Estimates for ideal, clean interfaces

NaTl-type LiGa(111)/rhombohedral RbLaS2(10-11) by ML-predicted r²SCAN+rVV10 (remark: this method failed a lab check: work of separation) => work of separation 0.55 J m⁻²
tetragonal Pd4S(001)/cubic RuAl(111) by ML-predicted r²SCAN+rVV10 => work of separation 4.73 J m⁻²
tetragonal YSi2(103)/cubic NaCl(110) by ML-predicted r²SCAN+rVV10 (remark: this method failed a lab check: work of separation) => work of separation 0.36 J m⁻²
P-3m1 HfSe2(0001) on I-42d CuAlS2(101) by ML-predicted r²SCAN+rVV10 => work of separation 0.23 J m⁻²
tetragonal PtS(112)/hexagonal MoTe2(0001) by ML-predicted r²SCAN+rVV10 => work of separation 0.67 J m⁻²
Ni(001) on NiGe(111) (MnP structure) by ML-predicted r²SCAN+rVV10 (remark: this method has passed no lab check, and failed one on pairs that react) => work of separation 3.68 J m⁻²
fcc Au(111)/trigonal BaMg2Sb2(0001) by ML-predicted r²SCAN+rVV10 (remark: this method failed a lab check: work of separation) => work of separation 1.4 J m⁻²
bcc Mo(110)/tetragonal CdAs2(110) by ML-predicted r²SCAN+rVV10 (remark: this method failed a lab check: work of separation) => work of separation 2.71 J m⁻²
hexagonal Co(10-11)/tetragonal Ba2CaWO6(101) by ML-predicted r²SCAN+rVV10 (remark: this method failed a lab check: work of separation) => work of separation 0.6 J m⁻²
Cmcm Pd3Te2(010) on I4/mcm Ni2B(101) by ML-predicted r²SCAN+rVV10 => work of separation 2.74 J m⁻²
monoclinic Lu2WO6(001)/tetragonal ZnP2(001) by ML-predicted r²SCAN+rVV10 => work of separation 1.16 J m⁻²
cubic SrTl(111)/hexagonal AuSn(0001) by ML-predicted r²SCAN+rVV10 => work of separation 2.24 J m⁻²
hexagonal Sc5Si3(10-10)/cubic MgAl2O4(110) by ML-predicted r²SCAN+rVV10 (remark: this method failed a lab check: work of separation) => work of separation 2.51 J m⁻²
hexagonal NbAu2(11-20)/cubic La(100) by ML-predicted r²SCAN+rVV10 => work of separation 3.05 J m⁻²
cubic AcH2(110)/orthorhombic SrGd2O4(001) by ML-predicted r²SCAN+rVV10 (remark: this method failed a lab check: work of separation) => work of separation 1.07 J m⁻²
tetragonal K2PdCl4(001)/rock-salt NaH(100) by ML-predicted r²SCAN+rVV10 => work of separation 0.23 J m⁻²
Fm-3m Ir(100) on C2/m Ni3Sn4(100) by ML-predicted r²SCAN+rVV10 => work of separation 3.86 J m⁻²
A15 Nb3Au(110)/hexagonal Ti2GaC(10-10) by ML-predicted r²SCAN+rVV10 => work of separation 3.41 J m⁻²
cubic LiBr(100)/cubic MgAl2O4(100) by ML-predicted r²SCAN+rVV10 => work of separation 1.16 J m⁻²
orthorhombic FeAl6(100)/half-Heusler TaRuSb(110) by ML-predicted r²SCAN+rVV10 (remark: this method failed a lab check: work of separation) => work of separation 2.97 J m⁻²
cubic Ir(100)/CrB-type NiB(010) by ML-predicted r²SCAN+rVV10 => work of separation 4.14 J m⁻²
tetragonal CoGa3(111)/D0a TaNi3(100) by ML-predicted r²SCAN+rVV10 => work of separation 3.29 J m⁻²
hexagonal Ti5Si3(0001)/hexagonal ZnS(10-10) [4H polytype] by ML-predicted r²SCAN+rVV10 (remark: this method failed a lab check: work of separation) => work of separation 1.78 J m⁻²
hexagonal C(0001)/cubic Cu3Au(111) by ML-predicted r²SCAN+rVV10 => work of separation 0.44 J m⁻²
trigonal Ti3O(0001)/cubic TmAu(111) by ML-predicted r²SCAN+rVV10 => work of separation 3.35 J m⁻²
Heusler Co2MnSn(100)/bcc Na(111) by ML-predicted r²SCAN+rVV10 => work of separation 1.6 J m⁻²
Pm-3n Nb3Ge(100) on I4/mmm Ca4As2O(001) by ML-predicted r²SCAN+rVV10 (remark: this method failed a lab check: work of separation) => work of separation 1.59 J m⁻²
I41md NbAs(001) on Fm-3m Th(111) by ML-predicted r²SCAN+rVV10 => work of separation 3.48 J m⁻²
tetragonal Zr3GeO8(001)/PbFCl-type BaHBr(001) by ML-predicted r²SCAN+rVV10 => work of separation 0.35 J m⁻²
rhombohedral perovskite-structured LaAlO3(11−20)/Rh(001) interface by ML-predicted r²SCAN+rVV10 (remark: this method failed a lab check: a work of adhesion's change between two substrates) => work of separation 1.73 J m⁻²
orthorhombic perovskite-structured LaInO3(010)/Cu3Au(111) interface by ML-predicted r²SCAN+rVV10 (remark: this method failed a lab check: a work of adhesion's change between two substrates) => work of separation 1.89 J m⁻²
Pm-3m LiTl(110) on Fddd Ag2SO4(011) by ML-predicted r²SCAN+rVV10 (remark: this method failed a lab check: work of separation) => work of separation 1.75 J m⁻²